Machine-learning estimates, not calculations

polar orthorhombic HfO2 (Pca21), (Be_Hf + Be_Hf) complex
functional: estimated HSE06
remark: shallow levels aren't counted
ε(4-/2-) − Ev: 2.15 eV

4H-SiC (P63mc), Au on C's site next to Sc on Si's site
functional: estimated HSE06
remark: shallow levels aren't counted
ε(0/+) − Ev: 0.68 eV

wurtzite GaN (P63mc), C on N's site next to P on Ga's site
functional: ML-HSE06
binding energy for neutral defects (> 0 is attractive): 3.78 eV